Machine-learning estimates for real and hypothetical materials (not simulated directly)

La₄Sb₂PN₂ (space group C2/m) / ML-r²SCAN+rVV10 / elastic shear modulus 19.7 GPa
Ra₆Ca₂La₆SiRh₁₂O₃₇ (space group P3̄m1) / ML-r²SCAN+U / elastic shear modulus 58 GPa
P₁₀Si₃O₁₆ (space group R3̄m) / ML-r²SCAN+U / elastic shear modulus 15.5 GPa
intermetallic Ti₆AuGa₅ (space group Immm) / ML-DFT-PBEsol / elastic shear modulus 71 GPa
Ni2Nb3SbO12 (space group Cmm2) / ML-r²SCAN+U / elastic shear modulus 91 GPa
La18Bi2SbAs10Rh5 (space group P3m1) / ML-r²SCAN+rVV10 / elastic shear modulus 31.8 GPa
Ti₆Ga₈Co₂NiMo₄Pd₃ (space group P4mm) / ML-r²SCAN+rVV10 / elastic shear modulus 80 GPa
intermetallic GaPd₂Au (space group P2/m) / ML-DFT-r2SCAN / elastic shear modulus 44.7 GPa
Ga₅Sb₂Hf₄ (space group C222₁) / ML-r²SCAN+rVV10 / elastic shear modulus 74 GPa
Mo₂(AsO₄)(As₂O₇) (space group C2) / ML-r²SCAN+U / elastic shear modulus 24.2 GPa
calcium cobalt palladium germanide (CaCoPdGe₂) (space group I4̄m2) / ML-DFT-r2SCAN / elastic shear modulus 50 GPa
tantalum zinc boride (Ta₄ZnB) (space group P4/mcc) / ML-DFT-PBEsol / elastic shear modulus 132 GPa